| Formula | Space group | Functional | Onset of direct absorption at 10 per μm [eV] |
|---|---|---|---|
| TlPuF5 | C2/c, No. 15 | ML-r2SCAN shifted to the HSE06 gap | 5.10 |
| Cs2Li3GaO4 | Ibam, No. 72 | ML-r2SCAN+U shifted to the HSE06 gap | 6.09 |
| KFeAl4O8 | F-43m, No. 216 | ML-r2SCAN+U shifted to the HSE06 gap | 4.95 |
| Ca4Zn3F14 | P-62m, No. 189 | ML-r2SCAN shifted to the HSE06 gap | 9.19 |
| Zn2Ba2Se6 | R-3 | ML-r2SCAN+rVV10 shifted to the HSE06 gap | 2.51 |
| Rb2Ta2(V2O7)3 | P63/m, No. 176 | ML-r2SCAN shifted to the HSE06 gap | 4.32 |
| K3LuI6 | Pa-3, No. 205 | ML-r2SCAN+rVV10 shifted to the HSE06 gap | 4.99 |
| Cu2PdPtI4Br4 | I4/m, No. 87 | ML-r2SCAN+U+rVV10 shifted to the HSE06 gap | 1.66 |
| CsZnCl3 | C2/m, No. 12 | ML-r2SCAN+rVV10 shifted to the HSE06 gap | 6.72 |
| Rb2NaInSb2 | Amm2, No. 38 | ML-r2SCAN+rVV10 shifted to the HSE06 gap | 1.89 |
| Na2HfSi4O11 | C2/c, No. 15 | ML-r2SCAN shifted to the HSE06 gap | 8.12 |
| BaLaCuTeS2 | Cmcm, No. 63 | ML-r2SCAN+rVV10 shifted to the HSE06 gap | 3.33 |
| KAg11V12F72 | C2/m, No. 12 | ML-r2SCAN shifted to the HSE06 gap | 2.10 |
| NaSSe2 | Ima2, No. 46 | ML-r2SCAN shifted to the HSE06 gap | 2.20 |
| rhombohedral SmAlO3 | - | ML-r2SCAN shifted to the HSE06 gap | 6.89 |
| CaMgMnCuP4O15 | Pnma | ML-r2SCAN+U shifted to the HSE06 gap | 3.49 |
| In2CoCuSiS9 | Pm, No. 6 | ML-r2SCAN shifted to the HSE06 gap | 1.45 |
| Ag3PdIn3O8 | C2/c, No. 15 | ML-r2SCAN shifted to the HSE06 gap | 3.00 |
| Ag3Br2I | P3m1 | ML-r2SCAN+rVV10 shifted to the HSE06 gap | 3.88 |
| NaNO3 | R-3c | ML-r2SCAN shifted to the HSE06 gap | 6.27 |
| CoSn2F6 | C2/m, No. 12 | ML-r2SCAN+rVV10 shifted to the HSE06 gap | 4.85 |
| AgTlIn2Se4 | I422 | ML-r2SCAN shifted to the HSE06 gap with spin–orbit coupling | 2.17 |
| Rb2SeO4 | Ama2 | ML-r2SCAN shifted to the HSE06 gap | 7.06 |
| In20H26N4 | P-1, No. 2 | ML-r2SCAN+rVV10 shifted to the HSE06 gap | 2.40 |
| RbK3S2 | C2/m, No. 12 | ML-r2SCAN shifted to the HSE06 gap | 4.19 |
| K2LiAlF6 | Fm-3m, No. 225 | ML-r2SCAN shifted to the HSE06 gap | 10.57 |
| Ra11Ru4O24 | P3212, No. 153 | ML-r2SCAN shifted to the HSE06 gap | 1.53 |
| C5H11MnAsO6 | Cc, No. 9 | ML-r2SCAN+U+rVV10 shifted to the HSE06 gap | 6.31 |
| ZnO2 | P-1, No. 2 | ML-r2SCAN+rVV10 shifted to the HSE06 gap | 5.10 |
| Sr2MnHfS5 | Cmc21, No. 36 | ML-r2SCAN shifted to the HSE06 gap | 3.21 |
| Rb2LiRhCl6 | P-3m1, No. 164 | ML-r2SCAN+rVV10 shifted to the HSE06 gap | 4.37 |
| K5AtCl4 | I4/m | ML-r2SCAN shifted to the HSE06 gap with spin–orbit coupling | 5.79 |